Rb$_{3}$SbTeCS$_{2}$ (100) surface (space group Pnma)
functional: ML-r2SCAN
ionization energy: 4.13 eV

HfV (space group Fd$\bar{3}$m)
functional: ML-r2SCAN
mean linear thermal expansion at 300 K: 7.9 ppm/K

Zr8NiAg3 (space group P4/mmm)
functional: ML-r2SCAN
bulk modulus: 111 GPa

IrF$_{3}$(01$\bar{1}$2) on a rhombohedral Ga$_{2}$O$_{3}$(10$\bar{1}$1) substrate, lattice match 2
functional: ML-r²SCAN+rVV10 with HSE06 band edges
valence offset (film less substrate): 2.28 eV